ML estimates for possibly hypothetical materials.

Compound	Symmetry	System	Functional	Ionization energy [eV]
CaCr3O4(110) surface	Cmce	-	ML-r2SCAN+U+rVV10	3.71
BaKS4V(001) surface	Pnma	-	ML-r2SCAN+rVV10	4.89
YH3	Pnnm	(011) surface	ML-DFT-r2SCAN	4.84
AlGeHgInP4(101) surface	P2_1	-	ML-DFT-r2SCAN	5.50
Hf2MnO6Zn(010) surface	P2_1/c	-	ML-DFT-r2SCAN	5.11
Ga2Se3(001) surface	I4_1/amd	-	ML-DFT-r2SCAN	5.70
BiInO5Zn2(010) surface	Cc	-	ML-DFT-r2SCAN	5.72
CdZn3Te4	Pmn21	(010) surface	ML-DFT-r2SCAN	5.40
TiO(NO3)2	Fdd2	(012) surface	ML-DFT-r2SCAN	8.50
Ca3GeO(11-20) surface	R-3m	-	ML-DFT-r2SCAN	1.88
CdLi2Se4Si(001) surface	I-42m	-	ML-DFT-r2SCAN	4.97
H11C7O2(10-1) surface	P2_1	-	ML-DFT-r2SCAN	5.45